At the ML-r²SCAN+rVV10 level, the (011) surface of BaYLiSe3 (Cmcm) (from the bulk band edges) shows an ionization potential of 5.6 eV.